We used a machine-learned model to estimate what the named method would give for every value below; these are not calculations or measurements. Some random noise has been added.

System: Ni on the Ge sublattice adjacent to B on a host lattice site in Ge (Fd-3m); functional: estimated HSE06; pair dissociation energy (energy needed to split the neutral pair into isolated neutral defects): 0.0 eV.
Using estimated HSE06, we find that the binding energy (separated minus paired, all defects neutral) for Au at an interstitial site and one B atom in an interstitial position side by side in Si (Fd-3m) is 1.8 eV.
For Mn occupying one Ge site next to the Ta-on-Si substitution in SiGe, ordered as zinc blende (the real alloy is random), the estimated HSE06 binding energy (cost of moving the two defects far apart, all species neutral) is 2.7 eV.
The estimated HSE06 data give the neutral-pair binding energy for an extra Zr atom between lattice sites paired with a single Cl atom replacing Ge at nearest-neighbour distance in germanium as 2.4 eV.
For the defect binding energy (pair and separate parts all uncharged, positive means bound) of Sr occupying one Ge site and one Hf atom in an interstitial position side by side in SiGe, estimated HSE06 yields 2.8 eV.
Checked the estimated HSE06 defect-pair binding energy for the Co interstitial next to the B-on-Ge substitution in SiGe, ordered as zinc blende (the real alloy is random) (remark: all defects neutral) and got 1.4 eV.
For a system consisting of Ti at an interstitial site trapped by the Be4V cluster in germanium (remark: all defects neutral), the estimated HSE06 interstitial-to-cluster binding energy is about 2.64 eV.
Estimated HSE06 | Ge (Fd-3m) containing Ag on the Ge sublattice and Au on the Ge sublattice as nearest neighbours | pair binding energy (energy of the isolated neutral defects minus that of the neutral pair) | 0.79 eV
We report the estimated HSE06 capture energy (drop in energy on adding one neutral interstitial to the neutral cluster) for a single Pd interstitial added to a vacancy with four In on neighbouring lattice sites in Si (Fd-3m) as 1.72 eV.
The predicted interstitial binding energy (relative to the existing neutral cluster and a distant neutral interstitial, positive if bound) for an extra Al atom between lattice sites attached to the vacancy-centred Be3V cluster in Si (Fd-3m), using estimated HSE06, is about 3.72 eV.
With exchange and correlation described by estimated HSE06, the stepwise interstitial binding energy for a vacant site bordered by four Ga in substitutional positions in silicon with a single Al interstitial attached (remark: all defects neutral) is about 2.9 eV.
In the case of Si containing one Ag atom in an interstitial position attached to the S4V cluster, the interstitial trapping energy (energy before capture minus energy after, neutral charge states throughout) from estimated HSE06 is 1.6 eV.
Here the interstitial binding energy (relative to the existing neutral cluster and a distant neutral interstitial, positive if bound) for one Ru atom in an interstitial position held at the dopant-decorated vacancy AsV in silicon is given by estimated HSE06 as 3.68 eV.
Estimated HSE06 defect-pair binding energy for an extra Al atom between lattice sites in the first coordination shell of Be on the Ge sublattice in SiGe (F-43m) (remark: all defects neutral): 2.28 eV.
The value we adopt for the estimated HSE06 pairing energy (isolated neutral defects minus neutral pair, positive if bound) of Si (Fd-3m) containing the B interstitial and one Ti atom in an interstitial position as nearest neighbours is 1.79 eV.
Method: estimated HSE06; property: pairing energy (isolated neutral defects minus neutral pair, positive if bound); structure: the nearest-neighbour pair of a single N interstitial and substitutional Ag on the Si site in silicon; value: 1.10 eV.
